compound; space group; functional; remark; result
amorphous S67Ta33 oxynitride with 6% N; -; ML-r2SCAN; a learned potential made the glass; energy of formation (E_form) -2.25 eV per atom
Pd (111) bonded to KCl (110); -; ML-r²SCAN+rVV10 with HSE06 band edges; -; n-SBH 3.06 eV
NbV2Ge3O12; P21/c; ML-r2SCAN; -; ion-clamped dielectric constant 5.53
cubic GeTe (100)/cubic BaSnO3 (110), fit 2; -; ML-r²SCAN+rVV10 with HSE06 band edges; -; VBO (film − the substrate) 3.21 eV